Machine-learning estimates, not calculations

| Compound | Theory | Remark | Ideal work of separation [J/m^2] |
|---|---|---|---|
| film of Ru₂B₃(101̄1) on Al(100) | surrogate r2SCAN+rVV10 | - | 3.39 |
| film of LaCuO₃(011̄2) on Pd₇Se₂(101̄) | surrogate r2SCAN+rVV10 | - | 2.08 |
| film of Ir₂P(110) on YNiSb(110) | surrogate r2SCAN+rVV10 | this method failed a lab check: work of separation | 2.76 |
| film of Pt₂Si(100) on BeF₂(101̄0) | surrogate r2SCAN+rVV10 | this method failed a lab check: work of separation | 0.39 |
| film of MnGa(001) on TaB(111) | surrogate r2SCAN+rVV10 | - | 4.33 |
| P6/mmm LaZn5(0001) on P63/mmc WS2(0001) | surrogate r2SCAN+rVV10 | this method failed a lab check: work of separation | 0.77 |
| F-43m CdSe(100) on Ibam SiS2(010) | surrogate r2SCAN+rVV10 | - | 0.18 |
| film of ScAl₃(110) on Rb₂HgO₂(101) | surrogate r2SCAN+rVV10 | this method failed a lab check: work of separation | 0.71 |
| film of Ba₃As₂O₈(011̄2) on Ge(110) | surrogate r2SCAN+rVV10 | - | 0.76 |
| Fe(110) coating on ZnGa₂O₄(001) | surrogate r2SCAN+rVV10 | this method failed a lab check: a work of adhesion's change between two substrates | 1.7 |
| film of K₂Se(110) on B₆O(011̄2) | surrogate r2SCAN+rVV10 | - | 0.98 |
| film of LiRhO₂(0001) on MgAl₂Se₄(0001) | surrogate r2SCAN+rVV10 | - | 0.36 |
| film of Ti₃InN(110) on MgB₂(101̄0) | surrogate r2SCAN+rVV10 | - | 5.42 |
| film of BaPd(010) on TiO₂(100) (P4₂/mnm) | surrogate r2SCAN+rVV10 | this method failed a lab check: work of separation | 1.22 |
| film of CuSe₂(010) on WSi₂(101) | surrogate r2SCAN+rVV10 | - | 1.53 |
| film of SrHg(100) on NaYS₂(0001) | surrogate r2SCAN+rVV10 | this method failed a lab check: work of separation | 0.63 |